* Si1−xGex (x = 0.96875)/MgS1−xSex (x = 0.75), strained to InP (110): ML-HSE06+SOC (remark: this method failed a lab check) band offset VBM(Si0.03125Ge0.96875) − VBM(MgS0.25Se0.75) 2.5 eV
* Ta4InAuO12F2 (Imma): ML-HSE06 predicted band gap 2.7 eV
* RbZr3Co4 (R-3m): ML-PBEsol modulus of rigidity (G) 32 GPa
* AlInHg3Te3Se3 (R3): ML-HSE06 predicted band gap 1.1 eV